# Values estimated by a neural network (not simulated directly)

CdTe2O5 [P-1], at 300 K by ML-r²SCAN => frequency below which heat is carried (90%) 162 cm-1
Y2Mg15Zn2 [R-3m] by ML-r²SCAN => interband ε2 (1 eV) 55.8
In3Fe2RhSn3 [C2/m] by ML-r²SCAN => colour CIELAB (L*) 80.6
ZrPdO4 [P-1] by ML-HSE => birefringence 0.355
AlCoZn [P-62m] by ML-r²SCAN => resistivity times mean free path along best axis 22.5 ×10⁻¹⁶ Ω m²
La2Y2Cu [Pmmm] by ML-r²SCAN => interband ε2 (3 eV) 9.2
KNaMnO2 [I4/mmm], at 300 K by ML-r²SCAN+U => median speed (heat carriers) 2.45 km/s
Ca2ZrZn4S8 [P41] by ML-r²SCAN shifted to the HSE06 gap => Abbe number 10.9